Estimates, from a fitted model

Columns: ML-estimated Debye temperature Θ_D [K]; ML-estimated highest zone-center phonon frequency [THz]; ML-estimated fusion temperature [kelvins]; ML-estimated thermal conductivity [W/m·K]
Sr2Mn2CaAs2O2: 272 13 1626 2.40
Sr2CuCd2P2O2 [I4/mmm, tetragonal]: 269 14 1454 2.16
Cu3Ga: 317 7.2 1128 126
Bi2Ir0.175Rh3.325S2: 198 11 1243 2.78
LiSn2Rh: 274 11 1247 22.2
Pb0.39Sn0.61Se0.4Te0.6: 184 2.3 1050 0.76
HoPO2: 342 23 1730 5.0
Nb2AlTi [Im-3m]: 323 10 1876 15.4
AuPt3: 224 5.4 1656 53
LaSr0.22Ba0.78NiO4: 358 19 1796 3.07
Ba0.1Sr0.9Sn3: 192 4.6 974 10.5
LiCo3: 401 11 1292 51
NiPOs: 354 13 1640 13.0
Mo0.5Fe0.5: 427 8.2 1797 17.5
Mo4Ga20.17S0.83: 279 10 978 3.15
Cu5Se3: 231 6.8 1162 2.78